# Properties predicted by machine learning for known or invented materials (not calculations)

Crystal; Space group; System; Functional; HCOO adsorption energy (HSE06) [eV]
K2Ca2Cu9B4Pt3; P3m1; (10-10) surface; an ML model of the study of adsorption in HSE06 (starting from r2SCAN+rVV10's structures); -2.91